Approximate values: calculated results with some random noise added.

The approximate HSE06 + spin-orbit coupling data give the band offset CBM(second layer) − CBM(first layer) for a Zn0.0625Mg0.9375S0.4375Te0.5625/ZnTe heterostructure on ZnTe(001) as about -0.02 eV.
If you need the band offset CBM(second layer) − CBM(first layer) for a La0.5Bi0.5InO3/SrZrO3 heterostructure on SrZrO3(001) (remark: this method failed a lab check: barrier for electrons), approximate dielectric-dependent hybrid + spin-orbit coupling gives about 0.66 eV.
The short answer is that the approximate HSE06 transition level (0/2-) above E_v for an Y(Hf)-Y(Hf) pair in ferroelectric orthorhombic hafnia is 0.8 eV.
The transition level (1+/1-) above E_v that approximate HSE06 assigns to a S(O)-K(i) pair in alpha-quartz silica (remark: S_O–K_i(+1) is lower with its parts further apart; the host may rearrange around S_O–K_i(-1)) is 6.13 eV.
The E_seg per defect that approximate r2SCAN (VASP, on a learned potential's structure, mesh ang: 32) assigns to a Σ13(320) boundary in rhodium with one sulfur atom in interstice 1, another replacing the host atom at the tight site and silicon replacing the host atom at the loose site is -0.82 eV.
Density functional theory with approximate HSE06 puts the pair binding energy for neutral pair from neutral constituents (isolated defects minus complex) for a F(O)-Nb(Hf) pair in monoclinic hafnia at 1.81 eV.
The table lists the approximate HSE06 pair binding energy for Fermi level at the host's own trapped hole's level (isolated defects minus complex) for a C(O)-Si(Hf) pair in ordered Hf0.5Zr0.5O2 (Pc, monoclinic, an ordered alloy) (remark: the host may rearrange around C_O–Si_Hf(+6); C_O–Si_Hf(+6) may not be converged; the host may rearrange around C_O(+6); C_O(+6) may not be converged) as 2.07 eV.
The approximate HSE06 + spin-orbit coupling data give the band offset CBM(second layer) − CBM(first layer) for a Zn0.5Cd0.25Mg0.25S0.25Se0.4375Te0.3125/InP heterostructure on InP(110) (remark: this method failed a lab check: barrier for electrons) as about -0.23 eV.
If you need the highest saddle-point energy for solute jumps for B migration by the vacancy mechanism in GaP (F-43m, zinc-blende, on Ga's site, paired with a vacancy of Ga, charge -3) (remark: The lowest form's or the saddle's largest moves, in the smaller cell and then in HSE06, add up to over 0.8 Å, so HSE06's value is less sure), approximate r2SCAN gives about 3.40 eV.
For reference, the approximate r2SCAN pair binding energy for Be(Ga)× + Sc(Ga)× → (Be(Ga)-Sc(Ga))× (isolated defects minus complex) for a Be(Ga)-Sc(Ga) pair in gallium nitride is 0.0 eV.
Entry for BiO2(100) deposited on MoSe2(0001): approximate r2SCAN+rVV10 with HSE06 band edges band offset CBM(film) − CBM(substrate) = 0.17 eV.
The double donor level (2+/1+) below E_c that approximate HSE06 assigns to C on O's site next to Zr on Si's site in alpha-quartz SiO2 (P3221) (remark: C_O–Zr_Si(+2) may not be converged; the host may rearrange around C_O–Zr_Si(+1)) is about 4.81 eV.
Within approximate HSE06 + spin-orbit coupling, the band offset VBM(first layer) − VBM(second layer) for In0.4375Al0.25Ga0.3125As0.4375Sb0.5625/GaSb on GaSb(001) comes to about -0.4 eV.
For reference, the approximate r2SCAN lowest calculated energy vs. the NN pair (charge 0, separation 2.52 Å) for a Mg(C)-S(C) pair in diamond (carbon) is 1.78 eV.
Approximate HSE06 pair binding energy for neutral pair from neutral constituents (isolated defects minus complex) for a Ca(Hf)-Sc(Hf) pair in monoclinic hafnia (P2_1/c, monoclinic) (remark: the host may rearrange around Ca_Hf–Sc_Hf(0); the host may rearrange around Ca_Hf(0)): 1.12 eV.
Method: approximate HSE06; property: donor level (1+/0) below E_c; structure: a S(O)-F(i) pair in alpha-quartz silica; value: 5.02 eV.
Method: approximate HSE06; property: pair binding energy for p-type limit, E_F = E_v (isolated defects minus complex); structure: a Pt(Si)-Sb(Si) pair in silicon; value: about -0.05 eV.
With exchange and correlation described by approximate r2SCAN+rVV10 with HSE06 band edges, the n-type Schottky barrier height for the V(111)/InSe(0001) (P-6m2) interface (remark: this method failed a lab check: a barrier's change between two metals on one substrate) is 0.8 eV.
